Surrogate-model predictions

Ca at a site normally held by Al immediately neighbouring As occupying one N site in wurtzite AlN (space group P63mc) was studied in ML-HSE06, where its binding energy of the pair in charge state +4 equals 2.55 eV.
K on Hf's site next to Si on Hf's site in monoclinic HfO2 was studied in ML-estimated HSE06, where its binding energy, neutral complex from neutral partners equals 2 eV.